Machine-learning estimates, not calculations

Task: estimate the estimated r2SCAN+rVV10 result for the KMgF$_{3}$(100)/NaBiO$_{3}$(0001) interface.
Answer: interface separation energy 0.53 J/m2

Q: What does estimated r2SCAN+rVV10 give for the TiRe(100)/Fe$_{3}$O$_{4}$(100) interface?
A: The interface separation energy is 4.55 J/m2.

Q: What does estimated r2SCAN+rVV10 give for Al(001) on IrO2(100) (rutile structure) (remark: this method has passed no lab check, and failed one on pairs that react)?
A: The work of interfacial separation per unit area is 4.82 J/m2.

Q: What does estimated r2SCAN+rVV10 give for P6422 TaSi2(10-10) on P63/mmc Dy(0001)?
A: The interface separation energy is 3.42 J/m2.

Task: estimate the estimated r2SCAN+rVV10 result for La(111) on WB(110) (α-MoB structure) (remark: this method has passed no lab check, and failed one on pairs that react).
Answer: work of interfacial separation per unit area 3.12 J/m2

Task: estimate the estimated r2SCAN+rVV10 result for the ZrRh$_{3}$(110)/Bi$_{3}$Se$_{4}$(0001) interface.
Answer: interface separation energy 2.82 J/m2

Task: estimate the estimated r2SCAN+rVV10 result for the GdAlO$_{3}$(001)/SrO$_{2}$(001) interface.
Answer: interface separation energy 0.76 J/m2

Task: estimate the estimated r2SCAN+rVV10 result for the perovskite CaSnO$_{3}$(001)/La$_{3}$TaO$_{7}$(001) interface.
Answer: interface separation energy 1.51 J/m2

Q: What does estimated r2SCAN+rVV10 give for the Li(111)/MgAl$_{2}$Se$_{4}$(0001) interface (remark: this method failed a lab check: work of separation)?
A: The interface separation energy is 0.45 J/m2.

Q: What does estimated r2SCAN+rVV10 give for the KBr(110)/LuNbO$_{4}$(110) interface?
A: The interface separation energy is 0.79 J/m2.

Task: estimate the estimated r2SCAN+rVV10 result for the Ba$_{2}$PCl(10-14)/TiO$_{2}$(100) (P4$_{2}$/mnm) interface.
Answer: interface separation energy 0.87 J/m2

Q: What does estimated r2SCAN+rVV10 give for P41212 Ti5Si4(101) on P213 RhSi(100)?
A: The interface separation energy is 3.18 J/m2.

Q: What does estimated r2SCAN+rVV10 give for a film of RuAl(110) on MgTiO$_{3}$(10−14) (remark: this method failed a lab check: a work of adhesion's change between two substrates)?
A: The work of interfacial separation per unit area is 1.39 J/m2.

Q: What does estimated r2SCAN+rVV10 give for the TiSb$_{2}$(101)/Ni$_{2}$In$_{3}$(10-10) interface?
A: The interface separation energy is 2 J/m2.

Q: What does estimated r2SCAN+rVV10 give for Pnnm PtGe2(101) on P42/mnm RuO2(100)?
A: The interface separation energy is 1.42 J/m2.

Q: What does estimated r2SCAN+rVV10 give for a film of Al(111) on Pd-ended PdCoO$_{2}$(0001) (remark: this method has passed no lab check, and failed one on pairs that react)?
A: The work of interfacial separation per unit area is 5.27 J/m2.